Compound; Symmetry; Case; Method; Remark; Result
Co–Te glass (21 at.% Co and 79 at.% Te); -; -; ML-r2SCAN; a learned potential made the glass; total dielectric constant (electronic + ionic) 30
LaZn(110)/ZrS2(0001) interface; -; -; ML-r²SCAN+rVV10 with HSE06 band edges; this method failed a lab check; electron barrier height 0.2 eV
interface between crystalline Ru3Pd and a-Al2O3, with 4.5 interfacial O atoms per nm²; -; -; ML-r2SCAN; a learned potential made the glass; unrelaxed work of separation 1.5 J/m²
PtGeSe(010) on CaHCl(001); -; -; ML-r²SCAN+rVV10; this method failed a lab check; ideal work of separation (W_sep) 0.3 J/m²
1L-α-In2Se3 (tetrahedral In down) in contact with graphite; -; -; ML-r²SCAN+rVV10 with HSE06 band edges; this method failed a lab check; electron barrier height 0.5 eV
Sr2C2S; R-3m; C hopping between interstitial positions, ion charge: 3, path: the easiest; ML-r²SCAN+rVV10 on a learned potential's paths; -; migration energy ΔEm 0.8 eV
YZn contact on diamond(111); -; -; ML-r2SCAN; -; interfacial energy γ 2.4 J/m²
CuHg2Be2GaTe6; P2_1; H in an interstitial position; an ML model of the study of a defect (r²SCAN+rVV10, against HSE06's band edges); further charges may be stable; mid-gap defect formation energy in the most favourable chemical-potential limit 1.7 eV